formula & symmetry & theory & static k value \\
\hline
HfMo2O8 & P-3m1 & ML-r2SCAN & 11 \\